Approximate values from a learned model for possibly hypothetical materials (not simulated directly)

- Sr3GeO5 (space group I4cm): ML-r²SCAN predicted electronic band gap 3.47 eV
- Ga3Ge2P2 (space group Cm): ML-vdW-DF-cx predicted electronic band gap 0.00 eV